These calculated values have been blurred a little, so none is exact

| Formula | Case | Theory | Energy of the -1/-2 transition above the valence band top [eV] |
|---|---|---|---|
| polar orthorhombic HfO2 | nearest-neighbor pair of a Ta atom occupying a Hf site and substitutional Al on the Hf sublattice | approximate HSE06 | 5.15 |